These calculated values have been blurred a little, so none is exact

According to approximate HSE06, the Al vacancy beside an Y atom occupying an Al site in alpha-Al2O3 [R-3c] (remark: Y_Al–v_Al(+1) can rearrange into a lower defect; the host may rearrange around Y_Al–v_Al(+1); Y_Al–v_Al can rearrange into a lower defect; the host may rearrange around v_Al(+1); v_Al can rearrange into a lower defect) has a binding energy of the +1 complex of 0.81 eV.